Estimated by a model fitted to DFT

We ran ML-predicted HSE06 on a nearest-neighbor pair of a Li atom occupying a Si site and substitutional F on the N sublattice in sinoite (Si2N2O) and found that its binding energy (positive if they attract) (F_N(0) + Li_Si(-3) → F_N–Li_Si(-3)) is 1.59 eV.